Predictions of a model fitted to DFT for possibly hypothetical materials (not simulated directly).

We ran ML-r2SCAN+U and HSE06 on trigonal Mn$_3$CrAs$_3$O$_{12}$ (P$\bar{3}$m1, #164) and found that its ε$_s$ is 10.5. We ran ML-r2SCAN meta-GGA on a neutral $\mathrm{V_{O}}$ center in monoclinic Mg$_3$Co$_{14}$O$_{24}$ (Cm, #8) (O-rich chemical potentials) and found that its E$_{form}$ is 3.34 eV.